Surrogate-model predictions for materials that may not exist:

ML-DD-RSH-CAM gives Mg_Cu in YCuSe2 (C2/m) (remark: further charges may be stable) a transition level above valence band (+1/0) of 2.28 eV.
ML-DFT-HSE06 predicts that Cl_O in YBiO4 (P2/c) (remark: further charges may be stable) has a transition level above valence band (+1/0) of 2.14 eV.
ML-DFT-HSE06 gives P on Si's site in Ca2TiPdSi2O10 (P-1) (remark: further charges may be stable) a transition level above valence band (+1/0) of 2.27 eV.
ML-DD-RSH-CAM predicts that Mg_Na in RbNa2YSi6O15 (Imma) (remark: further charges may be stable) has a transition level above valence band (+1/0) of 8.46 eV.
ML-DFT-HSE06 gives F_S in Ag2AlSbS4 (P1) (remark: further charges may be stable) a transition level above valence band (+1/0) of 1.36 eV.
ML-DFT-HSE06 predicts that Vac_Se in La2Se3 (C2/m) (remark: further charges may be stable) has a transition level above valence band (+1/0) of 2.12 eV.
ML-r2SCAN with HSE06 band edges gives Ru_i in RuSb12O20 (I23) (remark: further charges may be stable) a transition level above valence band (+1/0) of 1.18 eV.
ML-DFT-HSE06 gives Bi vacancy in BiInO3 (C2/c) (remark: further charges may be stable) a transition level above valence band (+1/0) of 1.05 eV.
ML-r2SCAN with HSE06 band edges gives K_i in K2GeO3 (P212121) (remark: further charges may be stable) a transition level above valence band (+1/0) of 4.70 eV.
ML-DFT-HSE06 gives Cl_S in NdCuS2 (P21/c) (remark: further charges may be stable; 4f levels left out) a transition level above valence band (+1/0) of 2.07 eV.
ML-r2SCAN with HSE06 band edges gives a substitutional vanadium impurity at the Ga site in Ga2O3 (C2/m) (remark: further charges may be stable) a transition level above valence band (+1/0) of 2.60 eV.
ML-DD-RSH-CAM gives As_Ge in Cs4SnGeSi2 (C2/c) (remark: further charges may be stable) a transition level above valence band (+1/0) of 1.39 eV.
ML-r2SCAN with HSE06 band edges predicts that W on V's site in Ag2VO2(AsO4) (P-1) (remark: further charges may be stable) has a transition level above valence band (+1/0) of 2.02 eV.
ML-DD-RSH-CAM gives Te_N in Ba3NF3 (P21/m) (remark: further charges may be stable) a transition level above valence band (+1/0) of 3.02 eV.
ML-DFT-HSE06 gives Cu_Ge in Cu2CdGe3S8 (P3c1) (remark: further charges may be stable) a transition level above valence band (+1/0) of 0.08 eV.
ML-r2SCAN with HSE06 band edges gives C_Ga in GaN (P63mc) (remark: further charges may be stable) a transition level above valence band (+1/0) of 3.10 eV.